{"formula": "rhombohedral Sc3TiNi8", "sg": "R3m, no. 160", "xc": "ML-r2SCAN meta-GGA", "unscreened plasma frequency [eV]": 2.78}
{"formula": "orthorhombic TaNb2Co3C", "sg": "Pmma, no. 51", "xc": "ML-r2SCAN meta-GGA", "unscreened plasma frequency [eV]": 2.05}
{"formula": "tetragonal BaRuAgF", "sg": "P4/nmm, no. 129", "xc": "ML-r2SCAN meta-GGA", "unscreened plasma frequency [eV]": 3.57}
{"formula": "tetragonal Cu4Al", "sg": "I4/m, no. 87", "xc": "ML-r2SCAN meta-GGA", "unscreened plasma frequency [eV]": 8.76}
{"formula": "trigonal La3RhAg2", "sg": "P-31m, no. 162", "xc": "ML-r2SCAN meta-GGA", "unscreened plasma frequency [eV]": 3.43}
{"formula": "tetragonal NiRhAlZn", "sg": "I-4m2, no. 119", "xc": "ML-r2SCAN meta-GGA", "unscreened plasma frequency [eV]": 5.87}
{"formula": "trigonal Nd5Ta4Ge3C2N", "sg": "P-31m, no. 162", "xc": "ML-r2SCAN meta-GGA", "unscreened plasma frequency [eV]": 2.53}
{"formula": "orthorhombic MgRuO4", "sg": "Pnc2, no. 30", "xc": "ML-r2SCAN meta-GGA", "unscreened plasma frequency [eV]": 0.95}
{"formula": "triclinic Cr2Bi2PtAu13", "sg": "P-1, no. 2", "xc": "ML-r2SCAN meta-GGA", "unscreened plasma frequency [eV]": 3.62}
{"formula": "Ac2La6Fe3Co3Au4", "sg": "Cmcm", "xc": "ML-r2SCAN meta-GGA", "unscreened plasma frequency [eV]": 1.79}
{"formula": "trigonal Ba2Pd3GaSn2", "sg": "P3m1, no. 156", "xc": "ML-r2SCAN meta-GGA", "unscreened plasma frequency [eV]": 4.59}
{"formula": "cubic DyU3Mn4B12Os4", "sg": "Fm-3m, no. 225", "xc": "ML-r2SCAN meta-GGA", "unscreened plasma frequency [eV]": 1.47}
{"formula": "tetragonal Sr3YAg4", "sg": "P4/mmm, no. 123", "xc": "ML-r2SCAN meta-GGA", "unscreened plasma frequency [eV]": 4.61}
{"formula": "tetragonal Ni12IrGe3", "sg": "P4/mmm, no. 123", "xc": "ML-r2SCAN meta-GGA", "unscreened plasma frequency [eV]": 2.53}
{"formula": "monoclinic LaNiAl", "sg": "C2/m, no. 12", "xc": "ML-r2SCAN meta-GGA", "unscreened plasma frequency [eV]": 2.89}
{"formula": "tetragonal MgPd2Ga2", "sg": "P4/mbm, no. 127", "xc": "ML-r2SCAN meta-GGA", "unscreened plasma frequency [eV]": 5.32}
{"formula": "FeNi6Pd", "sg": "P4/mmm", "xc": "ML-r2SCAN meta-GGA", "unscreened plasma frequency [eV]": 6.20}
{"formula": "InWO", "sg": "P-1", "xc": "ML-r²SCAN, from the Fermi surface", "directionally averaged Drude plasma energy [eV]": 3.74}
{"formula": "monoclinic SrLaCo", "sg": "C2/m, no. 12", "xc": "ML-r²SCAN+rVV10", "unscreened plasma frequency [eV]": 1.82}
{"formula": "Mg9AlGa2Ir2", "sg": "R3m", "xc": "ML-r2SCAN meta-GGA", "unscreened plasma frequency [eV]": 3.81}
{"formula": "rhombohedral Y2Rh3Au", "sg": "R-3m, no. 166", "xc": "ML-r2SCAN meta-GGA", "unscreened plasma frequency [eV]": 3.82}
{"formula": "orthorhombic Ca2Rh3Al9", "sg": "Cmcm, no. 63", "xc": "ML-r2SCAN meta-GGA", "unscreened plasma frequency [eV]": 3.25}
{"formula": "trigonal AlSnSb", "sg": "P3m1, no. 156", "xc": "ML-r²SCAN+rVV10", "unscreened plasma frequency [eV]": 3.01}
{"formula": "monoclinic La8YMg2", "sg": "C2/m, no. 12", "xc": "ML-r2SCAN meta-GGA", "unscreened plasma frequency [eV]": 2.22}
{"formula": "tetragonal Sc4PdInGa2", "sg": "P4/mmm, no. 123", "xc": "ML-r2SCAN meta-GGA", "unscreened plasma frequency [eV]": 3.58}
{"formula": "LaYCrIn", "sg": "F-43m", "xc": "ML-r2SCAN meta-GGA", "unscreened plasma frequency [eV]": 2.94}
{"formula": "orthorhombic Mg2Rh9Mo", "sg": "Pbcn, no. 60", "xc": "ML-r2SCAN meta-GGA", "unscreened plasma frequency [eV]": 4.16}
{"formula": "LaAuZnIn", "sg": "F-43m", "xc": "ML-r2SCAN meta-GGA", "unscreened plasma frequency [eV]": 5.97}
{"formula": "monoclinic Mg3InN", "sg": "C2/m, no. 12", "xc": "ML-r²SCAN+rVV10", "unscreened plasma frequency [eV]": 4.63}
{"formula": "orthorhombic MnSnVSe3", "sg": "Cmcm, no. 63", "xc": "ML-r2SCAN meta-GGA", "unscreened plasma frequency [eV]": 2.02}
{"formula": "Ti8SnSb2C3", "sg": "R3m", "xc": "ML-r2SCAN meta-GGA", "unscreened plasma frequency [eV]": 2.59}
{"formula": "tetragonal Gd2IrHg", "sg": "P4/mmm, no. 123", "xc": "ML-r²SCAN+rVV10", "unscreened plasma frequency [eV]": 4.34}